Estimates, from a fitted model

Columns: ML-estimated band-gap energy [electronvolts]; ML-estimated Debye temperature [K]; ML-estimated highest phonon frequency [wavenumbers]; ML-estimated volume per atom V₀ [Å³]
Rb3SrAs3S7 = 2.3, 184, 400, 28.8
GaH0.3Na0.7O2 = 4.5, 402, 1500, 12.40
ordered BeTe0.5Se0.5 = 3.1, 379, 550, 19.51
Rb4PbCl6 = 4.3, 147, 190, 33.9
AlSiAgS4 = 3.6, 292, 550, 21.4
ZnH2CSBrO3 = 5.2, 243, 3200, 14.96
ScRe3O12 = 3.8, 255, 1100, 16.65
MgZnSO = 3.9, 414, 540, 15.92